1. junction between K<sub>0.5</sub>Na<sub>0.5</sub>Ta<sub>0.25</sub>Nb<sub>0.75</sub>O<sub>3</sub> and Pb<sub>0.5</sub>Ca<sub>0.5</sub>SnO<sub>3</sub>, strained to SrTiO<sub>3</sub> (001): an ML model of a dielectric-dependent hybrid+SOC (remark: this method failed a lab check) hole barrier from the first layer into the second -0.96 eV
2. β-AlIn0.5Ga0.5O3/β-In0.25Ga1.75O3 on β-Al0.5In0.25Ga1.25O3(−201): an ML model of a dielectric-dependent hybrid+SOC (remark: this method failed a lab check) hole barrier from the first layer into the second 0.08 eV
3. junction between β-Ga<sub>1.25</sub>Al<sub>0.75</sub>O<sub>3</sub> and β-Ga<sub>0.5</sub>Al<sub>1.5</sub>O<sub>3</sub>, strained to β-Al<sub>0.5</sub>Ga<sub>1.5</sub>O<sub>3</sub> (010): an ML model of a dielectric-dependent hybrid+SOC (remark: this method failed a lab check) hole barrier from the first layer into the second 0.15 eV
4. junction between SrHfO<sub>3</sub> and Ba<sub>0.5</sub>Ca<sub>0.5</sub>Zr<sub>0.25</sub>Hf<sub>0.75</sub>O<sub>3</sub>, strained to BaZrO<sub>3</sub> (001): an ML model of a dielectric-dependent hybrid+SOC (remark: this method failed a lab check) hole barrier from the first layer into the second 0.00 eV
5. junction between PbSnO<sub>3</sub> and Ag<sub>0.5</sub>K<sub>0.5</sub>SbO<sub>3</sub>, strained to CaGeO<sub>3</sub> (001): an ML model of a dielectric-dependent hybrid+SOC (remark: this method failed a lab check) hole barrier from the first layer into the second 0.18 eV
6. junction between β-Al<sub>0.75</sub>In<sub>0.5</sub>Ga<sub>0.75</sub>O<sub>3</sub> and β-Ga<sub>1.25</sub>Al<sub>0.75</sub>O<sub>3</sub>, strained to β-AlGaO<sub>3</sub> (001): an ML model of a dielectric-dependent hybrid+SOC (remark: this method failed a lab check) hole barrier from the first layer into the second 0.28 eV
7. La0.5Bi0.5Ga0.5In0.5O3/La0.5Y0.5ScO3 on SrTiO3(001): an ML model of a dielectric-dependent hybrid+SOC (remark: this method failed a lab check) hole barrier from the first layer into the second 0.73 eV
8. junction between PbSnO<sub>3</sub> and KNbO<sub>3</sub>, strained to LaAl<sub>0.25</sub>Sc<sub>0.75</sub>O<sub>3</sub> (001): an ML model of a dielectric-dependent hybrid+SOC (remark: this method failed a lab check) hole barrier from the first layer into the second 0.39 eV
9. junction between Sr<sub>0.5</sub>Pb<sub>0.5</sub>Zr<sub>0.75</sub>Ti<sub>0.25</sub>O<sub>3</sub> and LaScO<sub>3</sub>, strained to La<sub>0.5</sub>Y<sub>0.5</sub>Al<sub>0.25</sub>Lu<sub>0.75</sub>O<sub>3</sub> (001): an ML model of a dielectric-dependent hybrid+SOC (remark: this method failed a lab check) hole barrier from the first layer into the second 0.85 eV
10. junction between β-In<sub>0.25</sub>Al<sub>0.75</sub>GaO<sub>3</sub> and β-Ga<sub>1.25</sub>Al<sub>0.75</sub>O<sub>3</sub>, strained to β-Al<sub>0.75</sub>Ga<sub>1.25</sub>O<sub>3</sub> (001): an ML model of a dielectric-dependent hybrid+SOC (remark: this method failed a lab check) hole barrier from the first layer into the second 0.07 eV
11. junction between Y<sub>0.5</sub>Bi<sub>0.5</sub>Sc<sub>0.5</sub>In<sub>0.5</sub>O<sub>3</sub> and BaTiO<sub>3</sub>, strained to Sr<sub>0.5</sub>Ca<sub>0.5</sub>SnO<sub>3</sub> (001): an ML model of a dielectric-dependent hybrid+SOC (remark: this method failed a lab check) hole barrier from the first layer into the second 0.69 eV
12. LaAl0.5Y0.5O3/Ba0.5Sr0.5Zr0.25Sn0.75O3 on PbHf0.25Sn0.75O3(001): an ML model of a dielectric-dependent hybrid+SOC (remark: this method failed a lab check) hole barrier from the first layer into the second 0.55 eV
13. junction between β-Al<sub>0.25</sub>In<sub>0.5</sub>Ga<sub>1.25</sub>O<sub>3</sub> and β-Ga<sub>1.5</sub>In<sub>0.5</sub>O<sub>3</sub>, strained to β-Al<sub>0.5</sub>In<sub>0.5</sub>GaO<sub>3</sub> (−201): an ML model of a dielectric-dependent hybrid+SOC (remark: this method failed a lab check) hole barrier from the first layer into the second 0.05 eV
14. junction between AgNbO<sub>3</sub> and LaSc<sub>0.75</sub>Al<sub>0.25</sub>O<sub>3</sub>, strained to SrTiO<sub>3</sub> (001): an ML model of a dielectric-dependent hybrid+SOC (remark: this method failed a lab check) hole barrier from the first layer into the second 0.89 eV
15. junction between KNbO<sub>3</sub> and YLuO<sub>3</sub>, strained to Y<sub>0.5</sub>Bi<sub>0.5</sub>Sc<sub>0.25</sub>Lu<sub>0.75</sub>O<sub>3</sub> (001): an ML model of a dielectric-dependent hybrid+SOC (remark: this method failed a lab check) hole barrier from the first layer into the second -0.05 eV
16. junction between CaGe<sub>0.25</sub>Ti<sub>0.75</sub>O<sub>3</sub> and LaGaO<sub>3</sub>, strained to SrSn<sub>0.25</sub>Ti<sub>0.75</sub>O<sub>3</sub> (001): an ML model of a dielectric-dependent hybrid+SOC (remark: this method failed a lab check) hole barrier from the first layer into the second 0.07 eV